Rough figures, taken from calculations and perturbed at random

{"formula": "alpha-alumina", "case": "complex of a substitutional Hf impurity at the Al site and an O vacancy defect", "xc": "approximate DFT-HSE06", "trap depth Ec − Et (+3/+2) [eV]": 5.8}